Please note that all values here are machine-learned estimates of the indicated method's results, not actual calculations or measurements. Some random noise has been added.

With the ML-r²SCAN functional, the solute segregation energy (energy with the dopant at its preferred interface site less that with it in the semiconductor) for Ga substituting for Ge in the interfacial region of Sc₃Si₅/Ge(001) (remark: an idealized interface) works out to about -0.8 eV.
The value we adopt for the ML-r²SCAN dopant segregation energy of the Al interstitial sitting between the Er (hcp) film and the Si(110) surface (remark: an idealized interface) is -2.62 eV.
This section concerns an interstitial Nb atom placed at the Sr-on-SiGe(001) interface (remark: an idealized interface), whose interface segregation energy in ML-r²SCAN is about -1.0 eV.
Modelling an interstitial Sc atom at the interface that Ge(001) forms with Sb (arsenic type) (remark: an idealized interface) with ML-r²SCAN, one finds that the interfacial segregation energy is -2.3 eV.
For the segregation energy per atom (most stable interface position minus a position inside the semiconductor) of a single Cu interstitial at the junction of ErSi and SiGe(001) (remark: an idealized interface), ML-r²SCAN yields -2.3 eV.
Note that the ML-r²SCAN segregation energy (final minus initial energy as the dopant leaves the semiconductor interior for the best interface site) for an interstitial Ta atom at the buried interface of V₃B₂-covered Si(001) (remark: an idealized interface) is about -2.4 eV.
Q: What is the ML-r²SCAN segregation energy per dopant atom for Cr at an interstitial site at the buried interface of HfNi₂Si₂-covered Si(111) (remark: an idealized interface)? A: -2.5 eV.
The table lists the ML-r²SCAN best-site segregation energy for one S atom in place of a host Ge atom at the YB₂/Ge(001) interface (remark: an idealized interface) as -4.2 eV.
This section concerns the Sc interstitial where ZrPt₃ (relaxed from COD 1522858) meets Si(111) (remark: an idealized interface), whose dopant segregation energy (positive if the dopant prefers the semiconductor interior to every interface site) in ML-r²SCAN is about -2.4 eV.
Result for a single Sc interstitial at the buried interface of Pd (fcc)-covered Si(110) (remark: an idealized interface), ML-r²SCAN level, segregation energy (energy change on moving the dopant from inside the semiconductor to its most stable interface site): about -2.5 eV.
